- Zn3P2 (001) on hexagonal MoTe2 (0001): ML-r2SCAN+rVV10 interface dipole potential -0.01 eV
- Cu3VS4 (100) on c-BN (110): ML-r2SCAN+rVV10 interface dipole potential -0.22 eV
- Immm RbO(011) on Cmcm BaCu4S3(010): ML-r2SCAN+rVV10 interface dipole potential -1.68 eV
- hexagonal CdS (0001)A on RbDyS2 (0001): ML-r2SCAN+rVV10 interface dipole potential 3.23 eV
- P42/mnm SnO2(110) on R-3m LaCuO2(01-12): ML-r2SCAN+rVV10 interface dipole potential 1.81 eV
- AgBr (111) on MgSe (100): ML-r2SCAN+rVV10 interface dipole potential 1.01 eV
- R-3m MoB2(01-12) on Fd-3m Ca2Ta2O7(110): ML-r2SCAN+rVV10 interface dipole potential 0.64 eV
- BaCl2 (001) on Bi2Te2Se (0001): ML-r2SCAN+rVV10 interface dipole potential 0.14 eV
- cubic CdSe (100) on Nb2O5 (100): ML-r2SCAN+rVV10 interface dipole potential 0.15 eV
- VN (100) on Cu2CdSnTe4 (001): ML-r2SCAN+rVV10 interface dipole potential -0.66 eV
- Al (111) on K2S (110), fit 2: ML-r2SCAN+rVV10 interface dipole potential 2.38 eV
- Tl (10-10) on AgAlS2 (101): ML-r2SCAN+rVV10 interface dipole potential -1.34 eV
- Pm-3m ScPd3(111) on R-3m RbTbSe2(10-14), fit 2: ML-r2SCAN+rVV10 interface dipole potential 1.46 eV
- Mg2Si (111) on cubic ZrO2 (110), fit 2: ML-r2SCAN+rVV10 interface dipole potential 0.83 eV
- InAs (110) on BAs (111)A, fit 2: ML-r2SCAN+rVV10 interface dipole potential -0.30 eV
- NiSb (10-10) on SrZnF4 (001): ML-r2SCAN+rVV10 interface dipole potential -0.16 eV
- cubic ZnS (110) on cubic CdSe (110), fit 3: ML-r2SCAN+rVV10 interface dipole potential 0.18 eV
- Cu2SnTe3 (010) on ZnAl2Se4 (100): ML-r2SCAN+rVV10 interface dipole potential -0.48 eV
- Pd2Si (11-21) on Er2O2Se (01-11), fit 3: ML-r2SCAN+rVV10 interface dipole potential 1.30 eV
- I4/mcm TlInSe2(100) on Pnma PbCl2(001): ML-r2SCAN+rVV10 interface dipole potential 0.23 eV
- SiO2 (101) [P4_12_12] on Cu2HgGeS4 (110): ML-r2SCAN+rVV10 interface dipole potential 1.70 eV
- MnF2 (110) on ScPdSb (110): ML-r2SCAN+rVV10 interface dipole potential 0.43 eV
- LaS (100) on BiFeO3 (11-20), fit 2: ML-r2SCAN+rVV10 interface dipole potential -2.52 eV
- Cmcm InPO4(112) on I-42m Cu2CdGeTe4(110): ML-r2SCAN+rVV10 interface dipole potential 0.73 eV